Surrogate-model predictions

crystal, system, method, remark, transition level above valence band (+1/0) [eV]
monoclinic HfO2, one Cu atom in an interstitial position next to the V_O defect, ML-HSE06, shallow levels aren't counted, 4.88